# Neural-network predictions for materials that may not exist

Y8BiB7O24(11-20) (P63cm, hexagonal) was studied in ML-r2SCAN meta-GGA, where its ionisation energy equals 5.48 eV.